a solid solution of ruthenium in palladium at a temperature of 650 K was studied in ML-r²SCAN, where its ΔG_seg (bulk → GB) equals -0.16 eV.
Within ML-r²SCAN, Au in Al at 800 K is found to have a ΔG_seg (bulk → GB) of -0.43 eV.
a solid solution of rhenium in tungsten at a temperature of 900 K was studied in ML-r²SCAN, where its ΔG_seg (bulk → GB) equals -0.53 eV.
Within ML-r²SCAN, Y in Ir at 550 K is found to have a ΔG_seg (bulk → GB) of -1.48 eV.